Learned estimates of DFT results for materials that may not exist (not first-principles results).

We ran ML-DFT (r2SCAN) on amorphous Ni67Nb26W7 (remark: a learned potential made the glass; the modulus is about 15% above a fully relaxed glass's) and found that its elastic modulus is 144 GPa.
When amorphous ZrTaLuHfOx (Zr:Ta:Lu:Hf = 30:29:21:20) is calculated with ML-r²SCAN+rVV10 (remark: a learned potential made the glass), the elastic modulus is 122 GPa.
When amorphous Si73Ti15Ta12 oxide is calculated with ML-r²SCAN+rVV10 (remark: a learned potential made the glass), the elastic modulus is 65 GPa.
We ran ML-r²SCAN+rVV10 on amorphous Zr–B–C (40 at.% Zr, 32 at.% B and 28 at.% C, 1.587 g/cm3) (remark: a learned potential made the glass) and found that its elastic modulus is 129 GPa.
We ran ML-r²SCAN+rVV10 on amorphous Zn55W27Sn18 oxide (remark: a learned potential made the glass) and found that its elastic modulus is 76 GPa.
We ran ML-r²SCAN+rVV10 on amorphous Al-Ba-Si-Y-O-N (cation ratio Al:Ba:Si:Y = 60:20:14:6, N/(N+O) = 0.44) (remark: a learned potential made the glass) and found that its elastic modulus is 114 GPa.
We ran ML-r²SCAN+rVV10 on amorphous Si-Mg-O-N (cation ratio Si:Mg = 62:38, N/(N+O) = 0.5) (remark: a learned potential made the glass) and found that its elastic modulus is 155 GPa.
We ran ML-r²SCAN+rVV10 on amorphous HfSrLaOx (Hf:Sr:La = 48:27:25) (remark: a learned potential made the glass) and found that its elastic modulus is 92 GPa.
When amorphous Ti49Hf22Si15La14 oxynitride with 76% N is calculated with ML-r²SCAN+rVV10 (remark: a learned potential made the glass), the elastic modulus is 149 GPa.
We ran ML-r²SCAN+rVV10 on amorphous Ni43Hf34B23 oxide (remark: a learned potential made the glass) and found that its elastic modulus is 110 GPa.
When amorphous SiN (atomic ratio Si:N = 77:23, 2.624 g/cm3) is calculated with ML-r²SCAN+rVV10 (remark: a learned potential made the glass), the elastic modulus is 150 GPa.
We ran ML-r²SCAN+rVV10 on amorphous lanthanum scandium oxide (La0.77Sc0.23O1.5) (remark: a learned potential made the glass) and found that its elastic modulus is 86 GPa.
When amorphous SiZrNbOx (Si:Zr:Nb = 51:28:21) is calculated with ML-r²SCAN+rVV10 (remark: a learned potential made the glass), the elastic modulus is 72 GPa.
We ran ML-r²SCAN+rVV10 on amorphous AlNbZrTaOx (Al:Nb:Zr:Ta = 46:23:20:11) (remark: a learned potential made the glass) and found that its elastic modulus is 122 GPa.
When ZrTa glass (atomic ratio Zr:Ta = 70:30) is calculated with ML-DFT (r2SCAN) (remark: a learned potential made the glass; the modulus is about 15% above a fully relaxed glass's), the elastic modulus is 74 GPa.
When amorphous Ge–Si–Te (24 at.% Ge, 35 at.% Si and 41 at.% Te) is calculated with ML-r²SCAN+rVV10 (remark: a learned potential made the glass), the elastic modulus is 35.4 GPa.
When amorphous Nb–P–S (15 at.% Nb, 29 at.% P and 56 at.% S) is calculated with ML-r²SCAN+rVV10 (remark: a learned potential made the glass), the elastic modulus is 23.4 GPa.
We ran ML-r²SCAN+rVV10 on amorphous Zn–Sb–Se–S (7 at.% Zn, 15 at.% Sb, 67 at.% Se and 11 at.% S) (remark: a learned potential made the glass) and found that its elastic modulus is 17.2 GPa.
We ran ML-DFT (r2SCAN) on Co–Ni–Fe–B glass (42 at.% Co, 17 at.% Ni, 15 at.% Fe and 26 at.% B) (remark: a learned potential made the glass; the modulus is about 15% above a fully relaxed glass's) and found that its elastic modulus is 179 GPa.
When amorphous TiPbBiOx (Ti:Pb:Bi = 83:11:6) is calculated with ML-r²SCAN+rVV10 (remark: a learned potential made the glass), the elastic modulus is 101 GPa.
We ran ML-DFT (r2SCAN) on amorphous Co35B38Fe27 (remark: a learned potential made the glass; the modulus is about 15% above a fully relaxed glass's) and found that its elastic modulus is 221 GPa.
We ran ML-r²SCAN+rVV10 on amorphous Ge–Sb–Se (11 at.% Ge, 11 at.% Sb and 78 at.% Se) (remark: a learned potential made the glass) and found that its elastic modulus is 14.4 GPa.
When amorphous Al–Se–S (13 at.% Al, 32 at.% Se and 55 at.% S) is calculated with ML-r²SCAN+rVV10 (remark: a learned potential made the glass), the elastic modulus is 14.0 GPa.
We ran ML-r²SCAN+rVV10 on amorphous ZnTiOx (Zn:Ti = 66:34) (remark: a learned potential made the glass) and found that its elastic modulus is 100 GPa.
When Co–B–C glass (61 at.% Co, 28 at.% B and 11 at.% C) is calculated with ML-DFT (r2SCAN) (remark: a learned potential made the glass; the modulus is about 15% above a fully relaxed glass's), the elastic modulus is 210 GPa.
We ran ML-DFT (r2SCAN) on Cu–Ga–Si glass (81 at.% Cu, 7 at.% Ga and 12 at.% Si) (remark: a learned potential made the glass; the modulus is about 15% above a fully relaxed glass's) and found that its elastic modulus is 96 GPa.
We ran ML-r²SCAN+rVV10 on amorphous NbTiOx (Nb:Ti = 62:38) (remark: a learned potential made the glass) and found that its elastic modulus is 84 GPa.
We ran ML-r²SCAN+rVV10 on amorphous CaSiOx (Ca:Si = 70:30) (remark: a learned potential made the glass) and found that its elastic modulus is 74 GPa.
When amorphous Na–C–N (7 at.% Na, 86 at.% C and 7 at.% N, 3.233 g/cm3) is calculated with ML-r²SCAN+rVV10 (remark: a learned potential made the glass), the elastic modulus is 641 GPa.
We ran ML-r²SCAN+rVV10 on amorphous Ga–Ge–Te (6 at.% Ga, 43 at.% Ge and 51 at.% Te) (remark: a learned potential made the glass) and found that its elastic modulus is 29.4 GPa.
We ran ML-r²SCAN+rVV10 on amorphous AlSiMgOx (Al:Si:Mg = 66:24:10) (remark: a learned potential made the glass) and found that its elastic modulus is 125 GPa.
We ran ML-r²SCAN+rVV10 on amorphous SiBAlOx (Si:B:Al = 83:13:4) (remark: a learned potential made the glass) and found that its elastic modulus is 60 GPa.